# Neural-network predictions (not first-principles results)

Task: estimate the ML-r²SCAN result for TlGa5O8F2 (space group C2/m).
Answer: static dielectric constant 13

Task: estimate the ML-r²SCAN result for Sr2Zr3Ge2Se10O2 (space group Pm).
Answer: static dielectric constant 15